Estimated by a model fitted to DFT

β-Si3N4, one Hf atom in place of a host Si atom immediately neighbouring the Y-on-Si substitution | ML-HSE06 (remark: shallow levels aren't counted) | -1/-2 level, VBM-referenced: 5.02 eV
2H-MoS2 in P63/mmc, nearest-neighbour configuration of Be at an interstitial site and the Be_Mo substitutional defect | ML-predicted HSE06 (remark: shallow levels aren't counted) | 0/-1 level, VBM-referenced: 0.64 eV